# Approximate values from a learned model for possibly hypothetical materials (not simulated directly)

orthorhombic ZrSi₂ (010)/cubic SrF₂ (110) interface, coincidence cell 2 by ML-r2SCAN+rVV10 with HSE06 band edges (remark: this method failed a lab check) → barrier height Φ_Bn 1.76 eV